Machine-learning estimates, not calculations

## HfZrO4 (Pc), C on Hf's site next to Si on Hf's site, an ordered alloy
surrogate HSE06 results
fixed-charge binding energy for C_Hf(+1) + Si_Hf(+1) → C_Hf–Si_Hf(+2): 1.09 eV